formula  space group  case  functional  remark  result
K$_{2}$Hf(BO$_{3}$)$_{2}$  R$\bar{3}$m  T/K = 300  ML-r2SCAN  -  lattice contribution to thermal conductivity in the isotopically pure limit 3.10 W/(m·K)
LiGe$_{2}$(AsO$_{4}$)$_{3}$  R$\bar{3}$c  -  ML-HSE06  -  estimated energy gap 4.43 eV
ZrAuV  P-6m2  -  ML-r2SCAN  -  plasma frequency 2.33 eV
largely disordered Ti$_{3}$Tl/ZrO$_{2}$ interface  -  -  ML-r2SCAN  a learned potential made the glass; this method failed a lab check  WF_eff 3.68 eV
amorphous Si50Nb23B14Sr13 oxynitride with 36% N  -  -  ML-r2SCAN+rVV10  a learned potential made the glass  ΔE$_{form}$ -2.24 eV per atom
CaCr$_{2}$S$_{4}$  Pnma  -  ML-r2SCAN  -  effective mass of electrons 1.17 m₀
Zn$_{2}$Ga$_{4}$Se$_{5}$S$_{3}$  P2$_{1}$  (100) facet  ML-r2SCAN  -  specific surface energy 0.45 J/m2
RaSiGa4  Pmma  (001) surface  ML-PBEsol  -  work function 2.38 eV
tetragonal Hf$_{3}$Si$_{2}$(100)/hexagonal NbAu$_{2}$(10$\bar{1}$1) stack  -  -  ML-r2SCAN+rVV10  this method failed a lab check  work of separation 3.70 J/m2
a-Zr–Sr–Al–O (21.1 at.% Zr, 9 at.% Sr, 7.5 at.% Al and 62.4 at.% O)  -  -  ML-r2SCAN+rVV10  a learned potential made the glass  Young's modulus 106 GPa
interface of ZnSe with In$_{0.625}$Ga$_{0.375}$P on a (001) InP substrate  -  -  ML-HSE06 + SOC  this method failed a lab check  VBO (ZnSe relative to In$_{0.625}$Ga$_{0.375}$P) -0.38 eV
Ru$_{2}$P$_{2}$Se  Pmn2$_{1}$  (230) facet  ML-r2SCAN  -  work function 4.97 eV
VSe$_{2}$/ML SnS$_{2}$ junction  -  -  ML-r2SCAN+rVV10 with HSE06 band edges  this method failed a lab check  electron Schottky barrier 0.35 eV
BiAsO3  Pc  Bi migration by the vacancy mechanism, charge: 2, path: the easiest  ML-r2SCAN on a learned potential's paths  -  activation barrier for hopping 1.39 eV
Ba3(O2)4  C2/m  -  ML-DD-RSH-CAM with spin-orbit coupling  -  estimated energy gap 4.32 eV
interface of LaScO$_{3}$ with Sr$_{0.5}$Pb$_{0.5}$TiO$_{3}$ on a (001) PrScO$_{3}$ substrate  -  -  an ML model of a dielectric-dependent hybrid + SOC  this method failed a lab check  CBO (Sr$_{0.5}$Pb$_{0.5}$TiO$_{3}$ relative to LaScO$_{3}$) -2.65 eV
Ba$_{3}$Au$_{2}$Nb  P4/mmm  -  ML-r2SCAN  -  plasma frequency 3.33 eV
GeS$_{2}$  P2$_{1}$/c  Ge-site Hf  ML-HSE06  further charges may be stable  acceptor ionization energy (0/1-) 3.26 eV
HfNbCoSi$_{2}$  C2/m  (001) facet  ML-r2SCAN  -  work function 4.01 eV
Ca$_{4}$In$_{3}$Ga$_{3}$Pt$_{7}$  Im$\bar{3}$m  -  ML-r2SCAN  -  shear modulus 41.2 GPa
a-Ta–Al–O (19.4 at.% Ta, 12.9 at.% Al and 67.7 at.% O)  -  -  ML-r2SCAN  a learned potential made the glass  total dielectric constant (electronic + ionic) 13.1
VSe$_{2}$/ML BiOBr junction  -  -  ML-r2SCAN+rVV10 with HSE06 band edges  this method failed a lab check  electron Schottky barrier 0.34 eV
Hf  P63/mmc  dilute Mo solute  ML-r2SCAN  -  enthalpy of solution from the pure element 1.16 eV
MnCo$_{2}$Ga$_{8}$  Cmmm  -  ML-r2SCAN  -  plasma frequency 2.99 eV
Hf6Ta2Ga2Mo3Ru3  R3m  -  ML-r2SCAN  -  B$_{0}$ 188 GPa
Zr$_{6}$FeAl$_{2}$ contact on Si(111)  -  -  ML-r2SCAN with HSE06 band edges  this method failed a lab check  electron Schottky barrier 0.29 eV
Sr$_{2}$HfZrN$_{4}$  P4/nmm  (112) facet  ML-r2SCAN  -  specific surface energy 1.31 J/m2
C$_{8}$H$_{16}$Cl$_{2}$O$_{4}$Pu  C2/c  (110) facet, from the bulk band edges  ML-r2SCAN  -  ionization energy 6.73 eV
ScPtGe$_{2}$  P4/nmm  -  ML-r2SCAN  -  estimated energy gap 0.00 eV
CsAgGeF$_{6}$  P312  -  ML-r2SCAN  -  effective mass of electrons 0.64 m₀
CdMgSe2  R3m  Mg migration by the interstitial mechanism, charge: 2, path: the easiest  ML-r2SCAN+rVV10 on a learned potential's paths  -  activation barrier for hopping 0.82 eV
CaLa$_{2}$Cu  P4/mmm  -  ML-r2SCAN  -  estimated energy gap 0.00 eV